Machine-learning estimates, not calculations

ML-predicted r²SCAN+rVV10 run on hexagonal La (0001) covered by Ni2Si (001) finished: work of separation = 3.24 J/m^2